As₂Se₇Si (space group P1̄, #2), T = 300 K
functional: ML-r2SCAN+rVV10
lattice thermal conductivity κ_pure of isotopically pure material: 0.75 W/m-K

GdSc3Ti3O12 (space group P-4m2), at 300 K
functional: ML-r2SCAN
lattice thermal conductivity κ_pure of isotopically pure material: 2.77 W/m-K

Be₄SeTe₃ (space group P4̄m2, #115), T = 300 K
functional: ML-r2SCAN
lattice thermal conductivity κ_pure of isotopically pure material: 59 W/m-K

O₈SrTiV₂ (space group C2/c, #15), T = 300 K
functional: ML-r2SCAN
lattice thermal conductivity κ_pure of isotopically pure material: 2.19 W/m-K